Machine-learning estimates, not calculations

Calculations on Ti8C5(0001) [R-3m] on top of SrMg(110) [Pm-3m] with estimated r2SCAN+rVV10 yield a W_sep of 2.28 J/m2.
With estimated r2SCAN+rVV10, we obtain for ZrN(100) [Fm-3m] on top of Be(10-10) [P63/mmc] a W_sep of 2.14 J/m2.
Calculations on P4/nmm TaMoN(001) on I4/mmm VNi3(101) with estimated r2SCAN+rVV10 yield a W_sep of 3.07 J/m2.
With estimated r2SCAN+rVV10, we obtain for SrRuO3(100) [Pnma] on top of HoS(100) [Fm-3m] a W_sep of 2.47 J/m2.
Calculations on TiSi2(111) [Fddd] on top of AgCl(100) [Fm-3m] with estimated r2SCAN+rVV10 (remark: this method failed a lab check: work of separation) yield a W_sep of 0.9 J/m2.
Calculations on SrS(100) [Fm-3m] on top of LaAsTe(101) [Pnma] with estimated r2SCAN+rVV10 yield a W_sep of 0.6 J/m2.
With estimated r2SCAN+rVV10, we obtain for Fm-3m Al(100) on Pnma TiB(101) a W_sep of 3.5 J/m2.
With estimated r2SCAN+rVV10, we obtain for Ti5Al2C3(0001) [R-3m] on top of Ti3AlC(110) [Pm-3m] a W_sep of 4.13 J/m2.